Calculated results with some random noise added

formula  system  theory  binding energy (Mg_Hf (q = 0) + Sn_Hf (q = 0) -> (Mg_Hf-Sn_Hf) (q = 0), positive if bound) [eV]
m-hafnia  complex formed by a Sn-for-Hf substitution and a Mg-for-Hf substitution  approximate HSE06  0.52